Surrogate-model predictions

At the estimated r2SCAN+rVV10 level, tetragonal TiAl(001) deposited on orthorhombic BiTi8O7(010) shows a work of interfacial separation of 3.29 J/m^2.
According to estimated r2SCAN+rVV10, hexagonal La(0001) deposited on orthorhombic RuGa2(010) (remark: this method failed a lab check: work of separation) has a work of interfacial separation of 2.97 J/m^2.
According to estimated r2SCAN+rVV10, the Al(111)/Mg-ended MgB2(0001) (aluminium diboride type) interface (remark: this method has passed no lab check, and failed one on pairs that react) has a work of separation (WoS) of 1.83 J/m^2.
At the estimated r2SCAN+rVV10 level, Fd-3m LaRu2(111) on Fm-3m Al(111) shows a work of interfacial separation of 3.2 J/m^2.
According to estimated r2SCAN+rVV10, cubic YIr2(110) deposited on rock-salt LiI(110) (remark: this method failed a lab check: work of separation) has a work of interfacial separation of 1.12 J/m^2.
According to estimated r2SCAN+rVV10, tetragonal WSi2(101) deposited on CsCl-type HoHg(110) has a work of interfacial separation of 2.78 J/m^2.
According to estimated r2SCAN+rVV10, cubic ZrN(100) deposited on tetragonal Ti4O5(100) has a work of interfacial separation of 1.68 J/m^2.
At the estimated r2SCAN+rVV10 level, Pm-3n Nb3Sn(110) on Pca21 HfO2(100) (remark: this method failed a lab check: work of separation) shows a work of interfacial separation of 2.23 J/m^2.
At the estimated r2SCAN+rVV10 level, P42/mnm Ti2N(110) on Fm-3m HfC(100) shows a work of interfacial separation of 2.78 J/m^2.
At the estimated r2SCAN+rVV10 level, cubic YbHg(111) deposited on orthorhombic CaTi2O4(010) shows a work of interfacial separation of 1.81 J/m^2.
At the estimated r2SCAN+rVV10 level, bcc Na(110) deposited on rhombohedral CrGeTe3(0001) (remark: this method failed a lab check: work of separation) shows a work of interfacial separation of 0.69 J/m^2.
At the estimated r2SCAN+rVV10 level, orthorhombic TiP2S6(100) deposited on cubic BaO(100) shows a work of interfacial separation of 0.32 J/m^2.